Surrogate-model predictions for known or invented materials (not simulated directly):

We ran an ML model of a learned potential on amorphous Ge31Ga14Te55 and found that its mass density (ρ) is 5.29 g/cm^3.

We ran an ML model of a learned potential on amorphous lanthanum gallium tantalum oxide (La0.36Ga0.35Ta0.29O1.79) and found that its mass density (ρ) is 6.09 g/cm^3.

When a-S-Te-Ge (15 at.% Te and 14 at.% Ge, balance S) is calculated with an ML model of a learned potential, the mass density (ρ) is 2.93 g/cm^3.

When amorphous silicon scandium oxide (Si0.79Sc0.21O1.895) is calculated with an ML model of a learned potential, the mass density (ρ) is 2.41 g/cm^3.

We ran an ML model of a learned potential on a-Se-As-Sb (33 at.% As and 21 at.% Sb, balance Se) and found that its mass density (ρ) is 4.77 g/cm^3.

We ran an ML model of a learned potential on amorphous Si83Mg17 oxynitride with 14% N and found that its mass density (ρ) is 2.45 g/cm^3.

We ran an ML model of a learned potential on a-MgSiON (24.7 at.% Mg, 20.2 at.% Si, 35.3 at.% O and 19.8 at.% N) and found that its mass density (ρ) is 2.82 g/cm^3.

When amorphous Ta44Al30Si26 oxide is calculated with an ML model of a learned potential, the mass density (ρ) is 4.63 g/cm^3.

We ran an ML model of a learned potential on a-LaSiON (21.6 at.% La, 19.2 at.% Si, 36.1 at.% O and 23.1 at.% N) and found that its mass density (ρ) is 5.00 g/cm^3.

When amorphous Sc59Al24Si17 oxide is calculated with an ML model of a learned potential, the mass density (ρ) is 3.38 g/cm^3.

We ran an ML model of a learned potential on amorphous Sb31Si10Se38Te21 and found that its mass density (ρ) is 4.88 g/cm^3.

We ran an ML model of a learned potential on a-S-Sb-Se (24 at.% Sb and 16 at.% Se, balance S) and found that its mass density (ρ) is 3.71 g/cm^3.